Surrogate-model predictions

AgMg(110) on Ni2B(101) (CuAl2 structure); ML-estimated r²SCAN+rVV10 (remark: this method has passed no lab check, and failed one on pairs that react); W$_{sep}$: 3 J/m^2
CoAl(110) on NiSi(011) (MnP structure); ML-estimated r²SCAN+rVV10 (remark: this method has passed no lab check, and failed one on pairs that react); W$_{sep}$: 3.6 J/m^2
Be(0001) on IrO2(110) (rutile structure); ML-estimated r²SCAN+rVV10 (remark: this method has passed no lab check, and failed one on pairs that react); W$_{sep}$: 3.6 J/m^2
tetragonal Mo$_5$Si$_3$(110)/tetragonal TiSb$_2$(110); ML-estimated r²SCAN+rVV10; W$_{sep}$: 2.6 J/m^2
cubic HoRh(100)/rhombohedral RbLaO$_2$(10$\bar{1}$4); ML-estimated r²SCAN+rVV10 (remark: this method failed a lab check: work of separation); W$_{sep}$: 1.2 J/m^2
cubic SrHg(100)/monoclinic NbAs$_2$(20$\bar{1}$); ML-estimated r²SCAN+rVV10; W$_{sep}$: 2.2 J/m^2
cubic PrB$_6$(111)/tetragonal TaMoN(001); ML-estimated r²SCAN+rVV10; W$_{sep}$: 1.4 J/m^2
Pm-3m CuAu3(100) on R-3m LaCuO2(01-12); ML-estimated r²SCAN+rVV10 (remark: this method failed a lab check: work of separation); W$_{sep}$: 1.2 J/m^2
I4/mmm MoSi2(001) on Im-3m Mo(110); ML-estimated r²SCAN+rVV10; W$_{sep}$: 4.6 J/m^2
orthorhombic Pd$_3$S(110)/cubic TaN(100); ML-estimated r²SCAN+rVV10; W$_{sep}$: 2.5 J/m^2
cubic Nb$_3$Te(100)/rhombohedral PdCoO$_2$(0001); ML-estimated r²SCAN+rVV10; W$_{sep}$: 4.8 J/m^2
cubic KMgH$_3$(100)/orthorhombic PtO$_2$(010); ML-estimated r²SCAN+rVV10; W$_{sep}$: 0.7 J/m^2